amorphous SiO2/HfO2 with a mixed-oxide dipole layer (50% Al, 50% B); ML-DFT-r2SCAN (remark: a learned potential made the glass; this method failed a lab check; the HfO2 is largely crystalline); ΔVth: 0.027 V
amorphous SiO2/HfO2 with an oxide layer of 75% Lu and 25% Ac; ML-DFT-r2SCAN (remark: a learned potential made the glass; this method failed a lab check; the HfO2 is largely crystalline); ΔVth: -0.334 V